Surrogate-model predictions

formula; symmetry; case; theory; remark; result
zinc-blende AlAs; F-43m; B on Al's site next to O on As's site; ML-HSE; -; pair binding energy (positive means attraction) for neutral pair from neutral constituents 0.37 eV
hexagonal La2O3; P-3m1; sodium dopant on a lanthanum site next to a strontium dopant on a lanthanum site; ML-estimated HSE; -; pair binding energy (positive means attraction) for E_F = E_v + E_g/2 -0.16 eV
alpha-Al2O3; -; carbon dopant on an aluminum site next to a phosphorus dopant on an aluminum site; estimated HSE; -; pair binding energy (positive means attraction) for C(Al)^-3 + P(Al)^-4 -> (C(Al)–P(Al))^-7 1.42 eV
monoclinic ZrO2; -; cobalt at an interstitial site next to fluorine at an interstitial site; ML-predicted HSE; -; pair binding energy (positive means attraction) for neutral pair from neutral constituents 3.17 eV
zinc-blende CdTe; F-43m; Mo on Cd's site next to Mo on Cd's site; surrogate HSE; -; pair binding energy (positive means attraction) for Mo(Cd)^0 + Mo(Cd)^0 -> (Mo(Cd)–Mo(Cd))^0 0.25 eV
cubic Sc2O3; Ia-3; Sn on Sc's site next to interstitial Mn; ML-HSE; -; pair binding energy (positive means attraction) for neutral pair from neutral constituents 1.02 eV
c-BN; -; lutetium dopant on a boron site next to a niobium dopant on a boron site; surrogate HSE; shallow levels aren't counted; E(−1/−2) - E_VBM 5.58 eV
diamond (C); -; oxygen on a lattice site next to cobalt at an interstitial site; ML-estimated HSE; shallow levels aren't counted; E(0/−1) - E_VBM 3.16 eV
ordered Hf0.5Zr0.5O2; Pc; rhenium dopant on a hafnium site next to an yttrium dopant on a hafnium site, alloy with ordered site occupancy; surrogate HSE; shallow levels aren't counted; E(−3/−4) - E_VBM 5.22 eV
Si-I; -; carbon on a lattice site next to cobalt at an interstitial site; surrogate HSE; -; pair binding energy (positive means attraction) for p-type limit, E_F = E_v -0.11 eV
zincblende Si0.5Ge0.5; F-43m; boron dopant on a silicon site next to a scandium dopant on a silicon site, alloy with ordered site occupancy; estimated HSE; -; pair binding energy (positive means attraction) for p-type limit, E_F = E_v -0.18 eV
wurtzite BeO; P6_3mc; calcium dopant on a beryllium site next to a germanium dopant on a beryllium site; ML-estimated HSE; -; pair binding energy (positive means attraction) for Ca(Be)^-2 + Ge(Be)^-2 -> (Ca(Be)–Ge(Be))^-4 0.3 eV
monoclinic HfO2; P21/c; Te on O's site next to a vacancy of Hf; ML-predicted HSE; -; pair binding energy (positive means attraction) for Te(O)^+2 + V(Hf)^0 -> (Te(O)–V(Hf))^+2 7.66 eV
β-Si3N4; P63/m; Ba on Si's site next to Si on N's site; surrogate HSE; -; pair binding energy (positive means attraction) for neutral pair from neutral constituents 5.11 eV
zincblende SiC; -; aluminum dopant on a silicon site next to an aluminum dopant on a silicon site; estimated HSE; -; pair binding energy (positive means attraction) for n-type limit, E_F = E_c -0.52 eV
ceria (CeO2); Fm-3m; fluorine dopant on an oxygen site next to a gallium dopant on a cerium site; surrogate HSE; shallow levels aren't counted; E(+2/+1) - E_VBM 0.61 eV
w-AlN; -; chlorine dopant on a nitrogen site next to a sulfur dopant on a nitrogen site; ML-estimated HSE; -; pair binding energy (positive means attraction) for p-type limit, E_F = E_v -0.95 eV
2H-MoS2; P6_3/mmc; scandium dopant on a molybdenum site next to nitrogen at an interstitial site; ML-HSE; -; pair binding energy (positive means attraction) for Sc(Mo)^-1 + N(i)^+1 -> (Sc(Mo)–N(i))^0 1.14 eV
alpha-quartz GeO2; P3_121; selenium dopant on an oxygen site next to a titanium dopant on a germanium site; surrogate HSE; -; pair binding energy (positive means attraction) for neutral pair from neutral constituents -0.04 eV
alpha-quartz SiO2; P3_221; chromium at an interstitial site next to iron at an interstitial site; surrogate HSE; -; pair binding energy (positive means attraction) for Cr(i)^0 + Fe(i)^0 -> (Cr(i)–Fe(i))^0 0.77 eV
wurtzite GaN; P6_3mc; germanium dopant on a gallium site next to a titanium dopant on a gallium site; estimated HSE; -; pair binding energy (positive means attraction) for E_F = E_v + E_g/2 -0.44 eV
hafnon (HfSiO4); -; boron dopant on a silicon site next to a carbon dopant on an oxygen site; surrogate HSE; -; pair binding energy (positive means attraction) for B(Si)^-1 + C(O)^-1 -> (B(Si)–C(O))^-2 -0.53 eV
sinoite (Si2N2O); -; lanthanum dopant on a silicon site next to a nitrogen-on-oxygen antisite; ML-HSE; shallow levels aren't counted; E(+2/+1) - E_VBM 0.86 eV
anatase TiO2; I4_1/amd; carbon dopant on an oxygen site next to sodium at an interstitial site; estimated HSE; -; pair binding energy (positive means attraction) for neutral pair from neutral constituents 0.66 eV
cubic BAs; F-43m; manganese dopant on a boron site next to a molybdenum dopant on a boron site; ML-predicted HSE; -; pair binding energy (positive means attraction) for Mn(B)^0 + Mo(B)^0 -> (Mn(B)–Mo(B))^0 0.32 eV
cubic InP; F-43m; magnesium dopant on an indium site next to cobalt at an interstitial site; ML-estimated HSE; shallow levels aren't counted; E(+1/0) - E_VBM 0.62 eV
zincblende ZnS; F-43m; migration of the beryllium interstitial, net charge 0; estimated r²SCAN; -; migration barrier 0.93 eV
InGaZnO4; P2/m; La on Ga's site next to Te on O's site, an ordered alloy; ML-predicted HSE; shallow levels aren't counted; E_CBM - E(+5/+4) 2.86 eV
fcc Ir; Fm-3m; migration of the helium interstitial; surrogate r²SCAN; -; migration barrier 0.95 eV
zincblende ZnSe; F-43m; migration of the indium interstitial, triply positive; estimated r²SCAN; -; migration barrier 1.29 eV
zincblende ZnTe; F-43m; migration of the palladium interstitial, singly positive; ML-estimated r²SCAN; -; migration barrier 0.29 eV
zincblende GaAs; F-43m; chlorine dopant on an arsenic site next to an indium dopant on a gallium site; estimated HSE; shallow levels aren't counted; E(+2/0) - E_VBM 0.89 eV